Machine-learned estimates follow: all values approximate what the named method would give, and none is a calculation or measurement. Some random noise has been added.

In the case of Mg(0001) on TiN(001) (rock salt structure) with an amount of F equivalent to 1.22 ML where the two meet (remark: not checked against measurements), the relaxed work of separation (impurity left on the energetically preferred surface) from surrogate r2SCAN is 0.5 J/m².
Within the surrogate HSE06 approximation, the complex binding energy (sum of the two neutral formation energies minus that of the neutral pair) for Co on the Ge sublattice in the first coordination shell of the Br-on-Ge substitution in Ge takes the value 1.5 eV.
For the 1NN complex of one S atom in an interstitial position with the Cl interstitial in ZrO2 (P21/c), surrogate HSE06 gives the pair stabilization energy (energy saved by combining two neutral defects into a neutral complex) as about 1.5 eV.
For a system consisting of Ge occupying one Si site located at the Si(001)/Cd boundary (remark: an idealized interface), the surrogate r2SCAN energy of segregation (dopant at the optimal interface site minus dopant in the semiconductor) is about -0.2 eV.
The table lists the surrogate r2SCAN+rVV10 work of separation after relaxation for W(110) bonded to Ti2N(111) (anti-rutile structure) with 13.5 atoms of B per square nanometre in between (remark: this method has passed no lab check, and failed one on pairs that react) as about 4.0 J/m².
For Hf at a site normally held by Ge and O at an interstitial site side by side in SiGe, ordered as zinc blende (the real alloy is random), the surrogate HSE06 binding energy (separated minus paired, all defects neutral) is 1.88 eV.
For the nearest-neighbour pair of interstitial C and the Br_N substitutional defect in GaN (P63mc), the surrogate HSE06 binding energy (separated minus paired, all defects neutral) is about 1.3 eV.
Note on Si with one Li atom in an interstitial position sitting right next to an extra Sc atom between lattice sites: neutral-pair binding energy with surrogate HSE06 is about 0.9 eV.
Surrogate r2SCAN puts the dopant segregation energy (best interface site relative to the semiconductor interior, negative if the interface is preferred) for the Ti_i defect located at the Si(110)/Rh2Si boundary (remark: an idealized interface) at -2.01 eV.
With surrogate r2SCAN, the film-substrate work of separation (including relaxation, with the impurity remaining on the surface where it is more stable) for an interface holding 1/2 ML of S between RuAl(110) and rutile-type IrO2(110) (remark: not checked against measurements) is 0.3 J/m2.
Entry for the first-neighbour pair formed by the Sr_Ge substitutional defect and a single Te atom replacing O in rutile GeO2: surrogate HSE06 pair binding energy (energy of the isolated neutral defects minus that of the neutral pair) = 2.6 eV.
Our surrogate r2SCAN estimate of the best-site segregation energy (interface minus semiconductor interior) for the N interstitial at the boundary between Si(110) and a film of RuO2 (remark: an idealized interface) is -2.8 eV.
The surrogate HSE06 result for the binding energy of an interstitial Pd atom and B at a site normally held by Hf side by side in monoclinic HfO2 (remark: all defects neutral) is about 6.04 eV.
The segregation energy (dopant energy at the best interface site minus that inside the semiconductor) that surrogate r2SCAN assigns to B occupying one Si site at the junction of amorphous Y2O3 and Si(001) (remark: an idealized interface; a learned potential made the glass) is about -0.6 eV.
The short answer is that the surrogate HSE06 neutral complex binding energy for one W atom in place of a host Hf atom with Au at a site normally held by Hf as its nearest neighbour in polar orthorhombic HfO2 is 1.74 eV.
The bulk-to-interface transfer energy (dopant energy at the best interface site minus that in the semiconductor) that surrogate r2SCAN assigns to the Na_i defect at the boundary between Si(001) and a film of TaB2 (AlB2 type) (remark: an idealized interface) is -1.6 eV.
